# ML estimates for materials that may not exist

According to ML-HSE, Cs16Cd7HgGe8Te28Se4 (space group I4/m) has a predicted band gap E_g of 1.64 eV.
At the ML-r²SCAN+rVV10 with HSE06 band edges level, I4/mcm CuAl2(110) on F-43m InP(110) (remark: this method failed a lab check) shows an n-SBH of 0.33 eV.
At the ML-r²SCAN level, Ba2SAs4 (space group I-42d) (temperature: 300) shows an isotropic average of the lattice thermal conductivity tensor at 300 K without isotopic disorder (phonon Boltzmann equation, r2SCAN meta-GGA) of 0.77 W m-1 K-1.
According to ML-r²SCAN, the hexagonal Ba₄C₂₆F₅ (213̄0) surface (space group P6̄, #174) has a surface energy σ of 1.07 J/m2.
According to ML-r²SCAN with HSE06 band edges, a NiAs contact on SiGe (001) (remark: this method failed a lab check) has an n-SBH of 0.72 eV.
At the ML-r²SCAN level, Ta9Rh8CuGa2Ge7 (space group I-4m2) shows a modulus of rigidity (G) of 79 GPa.
At the ML-HSE level, S on F's site in SrSnF6 (space group R-3) (remark: further charges may be stable) shows a (0/+1) donor level above the valence band of 3.73 eV.
According to ML-r²SCAN+rVV10, ScPd₃ (111)/ScSi (010), fit 3 (remark: this method failed a lab check) has a work of separation of 2.87 J/m2.
According to ML-r²SCAN on a learned potential's paths, V_{B} migration in triclinic B₂Hf₂O₇ (space group P1̄, #2) (ion charge: 2, path: the easiest) has an activation energy for migration of 2.50 eV.
At the ML-r²SCAN level, dilute-limit Ag incorporation in hexagonal titanium (space group P6₃/mmc, #194) shows a solution energy E_sol (elemental solute reference) of 0.43 eV.
According to ML-r²SCAN, Ru3V on amorphous ZrO2 (remark: a learned potential made the glass; this method failed a lab check) has a WF_eff of 4.32 eV.
At the ML-HSE06+SOC level, an In₀.₅₆₂₅Al₀.₁₈₇₅Ga₀.₂₅As₀.₆₂₅P₀.₃₇₅/Ge heterostructure on In₀.₃₁₂₅Ga₀.₆₈₇₅As(110) (remark: this method failed a lab check) shows a ΔE_c (Ge relative to In₀.₅₆₂₅Al₀.₁₈₇₅Ga₀.₂₅As₀.₆₂₅P₀.₃₇₅) of -0.25 eV.
At the ML-r²SCAN level, a MoSi₂ contact on AlSb (001) shows a γ_int of 1.95 J/m2.
At the ML-r²SCAN level, RaY2O4 (space group Pnma) shows a low-frequency dielectric constant of 18.7.
According to ML-r²SCAN, tetragonal Cd₂CuGaS₄ (space group P4₂/mnm, #136) has a hole effective mass m_h* of 1.53 m_0.
According to ML-r²SCAN+rVV10 and HSE06, monoclinic ClH₂InO₂ (space group P2₁/m, #11) has an ε_∞ of 3.11.